Machine-learning estimates, not calculations

Formula & Method & Remark & Work of separation [J/m²] \\
\hline
Pm-3m ThTe(110) on Pm-3m HfIr3(111) & ML-estimated r²SCAN+rVV10 & - & 3.2 \\
Ba$_2$ZrS$_4$(001) (I4/mmm) on top of ZnO$_2$H$_2$(001) (P2$_1$2$_1$2$_1$) & ML-estimated r²SCAN+rVV10 & - & 1.28 \\
P63/mmc Ti3Al(10-10) on Pm-3m LaMg(111) & ML-estimated r²SCAN+rVV10 & - & 2.58 \\
P6/mmm TaB2(0001) on Pm-3m HoTl(111) & ML-estimated r²SCAN+rVV10 & - & 3.55 \\
CoAl$_2$O$_4$(100) (Fd$\bar{3}$m) on top of SrHfO$_3$(010) (Pnma) & ML-estimated r²SCAN+rVV10 & - & 2.37 \\
P6/mmm TaB2(10-12) on Cmcm Zr3AlN(001) & ML-estimated r²SCAN+rVV10 & - & 3.71 \\
F-43m CdSe(100) on Fm-3m RbF(100) & ML-estimated r²SCAN+rVV10 & - & 0.37 \\
LaRu$_2$(111) (Fd$\bar{3}$m) on top of Mo$_2$C(010) (Pbcn) & ML-estimated r²SCAN+rVV10 & - & 3.8 \\
TiRe(110) (Pm$\bar{3}$m) on top of RbDyO$_2$(10$\bar{1}$4) (R$\bar{3}$m) & ML-estimated r²SCAN+rVV10 & this method failed a lab check: work of separation & 1.4 \\
MgAl$_2$O$_4$(100) (Fd$\bar{3}$m) on top of ZnIn$_2$Se$_4$(001) (I$\bar{4}$) & ML-estimated r²SCAN+rVV10 & - & 1.07 \\
Pd$_2$Ge(11$\bar{2}$1) (P$\bar{6}$2m) on top of SnWO$_4$(010) (Pnna) & ML-estimated r²SCAN+rVV10 & this method failed a lab check: work of separation & 0.97 \\
MgTiO$_3$(10$\bar{1}$4) (ilmenite structure)–Au(111) interface & ML-estimated r²SCAN+rVV10 & this method failed a lab check: a work of adhesion's change between two substrates & 0.68 \\
Nb$_3$Al$_2$C(110) (P4$_1$32) on top of Pt$_2$Si(100) (I4/mmm) & ML-estimated r²SCAN+rVV10 & - & 3.79 \\
YNi$_2$(100) (Fd$\bar{3}$m) on top of Si$_2$N$_2$O(110) (Cmc2$_1$) & ML-estimated r²SCAN+rVV10 & this method failed a lab check: work of separation & 3.69 \\
Pnma FeB(210) on R-3m NaErS2(10-14) & ML-estimated r²SCAN+rVV10 & this method failed a lab check: work of separation & 1.19 \\
PrMg(110) (Pm$\bar{3}$m) on top of MoN(10$\bar{1}$0) (P6$_3$mc) & ML-estimated r²SCAN+rVV10 & - & 3.04 \\
Ca(111) on ZrSi2(001) (C49 structure) & ML-estimated r²SCAN+rVV10 & this method has passed no lab check, and failed one on pairs that react & 1.9 \\
BaZnOS(011) (Cmcm) on top of BaSi$_2$O$_5$(100) (Pnma) & ML-estimated r²SCAN+rVV10 & - & 0.71 \\
HfIr$_3$(111) (Pm$\bar{3}$m) on top of Ca(100) (Fm$\bar{3}$m) & ML-estimated r²SCAN+rVV10 & - & 2.62 \\
Zr$_3$AlN(021) (Cmcm) on top of TaRu(110) (P4/mmm) & ML-estimated r²SCAN+rVV10 & - & 4.43 \\
HoRh(111) (Pm$\bar{3}$m) on top of Ti$_3$InN(100) (Pm$\bar{3}$m) & ML-estimated r²SCAN+rVV10 & - & 3.56 \\
ThO$_2$(111) (fluorite structure)–TiAl(101) interface & ML-estimated r²SCAN+rVV10 & this method failed a lab check: a work of adhesion's change between two substrates & 1.25 \\
SrSn(010) (Cmcm) on top of Ru(10$\bar{1}$1) (P6$_3$/mmc) & ML-estimated r²SCAN+rVV10 & - & 2.04 \\
YB-terminated YB$_2$(11$\bar{2}$1) (aluminium diboride structure)–Ti(0001) interface & ML-estimated r²SCAN+rVV10 & this method has passed no lab check, and failed one on pairs that react & 4 \\
YCu$_5$(10$\bar{1}$0) (P6/mmm) on top of Pb(111) (Fm$\bar{3}$m) & ML-estimated r²SCAN+rVV10 & - & 1.82 \\
DyCl$_3$(021) (Cmcm) on top of YOF(0001) (R$\bar{3}$m) & ML-estimated r²SCAN+rVV10 & - & 0.3 \\
PtIn$_2$(110) (Fm$\bar{3}$m) on top of TaTe$_2$(20$\bar{1}$) (C2/m) & ML-estimated r²SCAN+rVV10 & - & 0.79 \\
Pd(100) (Fm$\bar{3}$m) on top of Ti(10$\bar{1}$0) (P6$_3$/mmc) & ML-estimated r²SCAN+rVV10 & - & 5.47 \\
SiC$_2$N$_4$(100) (Pn$\bar{3}$m) on top of HfGeO$_4$(001) (I4$_1$/a) & ML-estimated r²SCAN+rVV10 & - & 1.19 \\
Cu(100) (Fm$\bar{3}$m) on top of CrSBr(001) (Pmmn) & ML-estimated r²SCAN+rVV10 & this method failed a lab check: work of separation & 0.36 \\
SrTiO$_3$(100) (Pm$\bar{3}$m) on top of TiPtGe(100) (F$\bar{4}$3m) & ML-estimated r²SCAN+rVV10 & - & 1.49 \\
Sr$_3$Sn$_2$O$_7$(100) (Cmcm) on top of NdS$_2$(010) (P2$_1$/c) & ML-estimated r²SCAN+rVV10 & - & 0.9 \\